Task: estimate the ML-r2SCAN and HSE06 result for monoclinic TiCd2GeO6 (P2_1/c).
Answer: electronic permittivity 4.99

Q: What does ML-r2SCAN and r2SCAN+rVV10 give for monoclinic HfBa2OS3 (Pc)?
A: The electronic permittivity is 5.20.

Q: What does ML-r2SCAN give for CuPtAsS3 (P212121)?
A: The electronic permittivity by r2SCAN is 14.4.

Task: estimate the ML-HSE06 result for monoclinic UAg2Rb2Se4 (C2/m).
Answer: electronic permittivity 5.47

Task: estimate the ML-r2SCAN result for Cs2CeMoN4 (Pc).
Answer: electronic permittivity by r2SCAN 6.34

Q: What does ML-r2SCAN0 give for Rb2Si4Ge3N2O12 (P63/m)?
A: The electronic permittivity is 2.61.

Q: What does ML-r2SCANh give for BaCaTi2O6 (P4/mbm)?
A: The electronic permittivity is 5.37.

Q: What does ML-r2SCAN give for Y3Ga3As2O14 (Cmcm)?
A: The electronic permittivity by r2SCAN is 3.97.

Task: estimate the ML-HSE06 result for Fr2CeF6 (P-3m1).
Answer: electronic permittivity 2.40

Q: What does ML-r2SCAN+U and HSE06 give for V3Si2O7 (C2/m)?
A: The electronic permittivity is 3.62.

Q: What does ML-r2SCAN give for orthorhombic WTaNaS4 (Pmmn)?
A: The electronic permittivity by r2SCAN is 9.5.

Q: What does ML-HSE06 give for orthorhombic InScCa2S5 (Cmc2_1)?
A: The electronic permittivity is 5.71.

Task: estimate the ML-r2SCANh result for trigonal AgLuSe2 (P3m1).
Answer: electronic permittivity 6.76

Task: estimate the ML-r2SCANh result for triclinic AlFeY3S7 (P-1).
Answer: electronic permittivity 6.00

Q: What does ML-r2SCAN give for cubic MoBi6O12 (I-43d)?
A: The electronic permittivity is 5.59.

Q: What does ML-r2SCAN give for LiGeSbO5 (C2/c)?
A: The electronic permittivity by r2SCAN is 3.35.

Q: What does ML-HSE06 give for trigonal FeBaTeO6 (P-31c)?
A: The electronic permittivity is 4.27.

Task: estimate the ML-r2SCAN and HSE06 result for trigonal RhCaTeO6 (P312).
Answer: electronic permittivity 4.36

Task: estimate the ML-PBE0 result for triclinic TiHfCa2Si2O10 (P-1).
Answer: electronic permittivity 3.45

Task: estimate the ML-r2SCAN result for cubic GaAlF6 (Pn-3).
Answer: electronic permittivity by r2SCAN 2.01

Q: What does ML-HSE06 give for monoclinic HgC4N2H4Br2 (C2/m)?
A: The electronic permittivity is 3.42.

Q: What does ML-r2SCAN and r2SCAN+rVV10 give for orthorhombic Sr4RaS5 (Immm)?
A: The electronic permittivity is 4.34.

Q: What does ML-HSE06 give for tetragonal AgFe8Al2LiTe16 (P-42m)?
A: The electronic permittivity is 9.2.

Q: What does ML-r2SCAN give for monoclinic C14H17NO3S (P2_1)?
A: The electronic permittivity by r2SCAN is 2.69.

Task: estimate the ML-r2SCAN result for monoclinic TlK3Br6 (P2_1/c).
Answer: electronic permittivity by r2SCAN 3.18

Q: What does ML-r2SCAN give for monoclinic PtSrTeO6 (Pc)?
A: The electronic permittivity by r2SCAN is 4.58.

Q: What does ML-r2SCAN+U and HSE06 give for triclinic In2Ga4O9 (P-1)?
A: The electronic permittivity is 3.69.

Q: What does ML-r2SCAN give for cubic MgSe2 (Pa-3)?
A: The electronic permittivity is 6.40.

Task: estimate the ML-HSE06, on the structure from r2SCAN+U result for monoclinic CdTaLiO4 (P2_1/c).
Answer: electronic permittivity 4.04

Task: estimate the ML-r2SCAN result for orthorhombic YLiBaSe3 (Pmna).
Answer: electronic permittivity by r2SCAN 5.55

Task: estimate the ML-HSE06 result for triclinic Al7GaIn4Lu4O24 (P-1).
Answer: electronic permittivity 3.63

Task: estimate the ML-HSE06 result for SrFe2(SeO3)4 (P2/c).
Answer: electronic permittivity 3.62